Machine-learning estimates, not calculations

- Co2Al9 (001) (P21/c)/TiSe2 (0001) (P-3m1): surrogate r2SCAN+rVV10 interfacial work of separation 1.11 J/m²
- MoO2 (010) (P21/c)/IrF3 (0001) (R-3c): surrogate r2SCAN+rVV10 (remark: this method failed a lab check: work of separation) interfacial work of separation 1.5 J/m²
- ZrAl3 (101) (I4/mmm)/Ag (100) (Fm-3m): surrogate r2SCAN+rVV10 interfacial work of separation 2.36 J/m²
- V2C (110) (Pbcn)/Rb2PbCl6 (110) (Fm-3m): surrogate r2SCAN+rVV10 (remark: this method failed a lab check: work of separation) interfacial work of separation 2.29 J/m²